## Ce4AsSe3 [Cmmm]
ML-r²SCAN results
remark: probably metallic, and in good metals electrons carry most of the heat
amorphous limit of the lattice thermal conductivity: 0.56 W m⁻¹ K⁻¹

## monoclinic Al2MgS8Sn2 [No. 8], Li_Mg, optimal growth conditions for forming the defect
ML-r2SCAN with HSE06 band edges results
remark: further charges may be stable
charge-state +1 formation energy (EF at the VB maximum): 0.5 eV

## trigonal BaNi2O8P2 [No. 164]
ML-HSE06 results
estimated smallest direct gap: 5.3 eV

## monoclinic F2O3Ra4 [No. 12]
ML-r²SCAN results
amorphous limit of the lattice thermal conductivity: 0.43 W m⁻¹ K⁻¹